{"compound": "AgHgPtF6", "space_group": "P42nm", "method": "ML-r2SCAN", "electron band mass [mₑ]": 1.71}
{"compound": "a-In₂₃Ge₃₂As₄₅", "method": "ML-r2SCAN+rVV10", "remark": "a learned potential made the glass", "Young's modulus (Y) [GPa]": 52.0}
{"compound": "Ga2FeCu4O6", "space_group": "P1", "method": "ML-r2SCAN+U", "m_h* [mₑ]": 8.9}
{"compound": "zinc tungsten nitride (ZnW₂N₄)", "space_group": "Pnma, #62", "system": "(0 0 1) face", "method": "ML-RPBE", "ΔE_H (RPBE) [eV]": -0.59}
{"compound": "yttrium nitride (YN₂)", "space_group": "Pa-3, #205", "method": "ML-r2SCAN", "incompressibility [GPa]": 132}
{"compound": "Mg2Tc3Al", "space_group": "R-3m", "system": "(10-11) surface", "method": "ML-r2SCAN", "surface formation energy [J/m²]": 1.78}
{"compound": "BeGeAs₂", "space_group": "I-42d, #122", "system": "aluminum on the beryllium site (Al_Be)", "method": "ML-HSE06", "remark": "further charges may be stable", "(1+/0) donor level above the valence band [eV]": 1.31}
{"compound": "Na₅UO₂(BSO₄)(SO₄)₃·B₂O", "space_group": "P-1, #2", "method": "ML-r2SCAN+rVV10", "estimated bandgap energy [eV]": 1.55}